Estimated by a model fitted to DFT

chromium(100)/Zr<sub>2</sub>Ni(101) stack; estimated r2SCAN+rVV10; work of separation 2.98 J/m²
hafnium(10-11)/indium phosphate (112) stack; estimated r2SCAN+rVV10 (remark: this method failed a lab check: work of separation); work of separation 2.96 J/m²
Nb<sub>3</sub>B<sub>4</sub>(001)/InGaAs<sub>2</sub>(100) [zincblende (110)] stack; estimated r2SCAN+rVV10 (remark: this method failed a lab check: work of separation); work of separation 2.63 J/m²
Pm-3m HoRh(110) on Fm-3m YSe(100); estimated r2SCAN+rVV10; work of separation 1.5 J/m²
pentamolybdenum trisilicide (110)/monoclinic hafnium oxide (10-1) stack; estimated r2SCAN+rVV10 (remark: this method failed a lab check: work of separation); work of separation 1.64 J/m²
Ni(001) on BaF2(111) (fluorite structure); estimated r2SCAN+rVV10 (remark: this method failed a lab check: a work of adhesion's change between two substrates); work of separation 0.67 J/m²
Hf<sub>5</sub>Ge<sub>3</sub>(0001)/AgScSe<sub>2</sub>(0001) stack; estimated r2SCAN+rVV10 (remark: this method failed a lab check: work of separation); work of separation 2.46 J/m²
BaMoO<sub>3</sub>(111)/BaNbO<sub>3</sub>(100) stack; estimated r2SCAN+rVV10; work of separation 2.51 J/m²